lithium tantalum zirconium nitride Li4TaZrN6 in C2, No. 5 by ML-r2SCAN+U shifted to the HSE06 gap -> birefringence at long wavelengths 0.58
tin lanthanum sulfide SnLa2S4 in Cmcm, No. 63 by ML-r2SCAN shifted to the HSE06 gap -> birefringence at long wavelengths 0.081
SnGe2SSe2 in Cmc21, No. 36 by ML-r2SCAN+rVV10 shifted to the HSE06 gap -> birefringence at long wavelengths 0.244
PoBiS2F in P21/c, No. 14 by ML-r2SCAN+rVV10 shifted to the HSE06 gap -> birefringence at long wavelengths 0.91
Be2VN3 in P1 by ML-r2SCAN shifted to the HSE06 gap -> birefringence at long wavelengths 0.189
In2TeSe5 in P4/m, No. 83 by ML-r2SCAN+rVV10 shifted to the HSE06 gap -> birefringence at long wavelengths 0.37
rubidium plutonium oxide Rb2PuO4 in I4/mmm, No. 139 by ML-r2SCAN shifted to the HSE06 gap -> birefringence at long wavelengths 0.038
rubidium mercury cerium sulfide Rb2HgCe2S6 in C2/m, No. 12 by ML-r2SCAN+rVV10 shifted to the HSE06 gap -> birefringence at long wavelengths 0.34
cesium thallium scandium oxide Cs4Tl3ScO8 in R-3m, No. 166 by ML-r2SCAN shifted to the HSE06 gap -> birefringence at long wavelengths 0.120
FeYTeO6 in P42nm, No. 102 by ML-r2SCAN+U shifted to the HSE06 gap -> birefringence at long wavelengths 0.079
magnesium manganese fluoride MgMn2F6 in P21/c, No. 14 by ML-r2SCAN+U shifted to the HSE06 gap -> birefringence at long wavelengths 0.0083
Zr2SnGeO6 in Pnma by ML-r2SCAN+rVV10 shifted to the HSE06 gap -> birefringence at long wavelengths 0.094